These calculated values have been blurred a little, so none is exact

Formula	System	Functional	(1-/0) level relative to the valence band maximum [eV]
4H-SiC	(F_C + N_C) complex	approximate HSE06	2.47